Estimates for ideal, clean interfaces

a film of Ti2AlC(0001) (P63/mmc) on YNbO4(010) (C2/c) was studied in ML-estimated r2SCAN+rVV10 (remark: this method failed a lab check: work of separation), where its interfacial work of separation equals 2.46 J m⁻².
P4/nmm LaOBr(001) on Fm-3m NiO(100) was studied in ML-estimated r2SCAN+rVV10, where its interfacial work of separation equals 0.48 J m⁻².
Within ML-estimated r2SCAN+rVV10, a film of FeNi3(111) (Pm-3m) on Ti3Al(0001) (P63/mmc) is found to have an interfacial work of separation of 4.87 J m⁻².
Pa-3 PdSb2(100) on Fm-3m TiC(100) was studied in ML-estimated r2SCAN+rVV10, where its interfacial work of separation equals 1.01 J m⁻².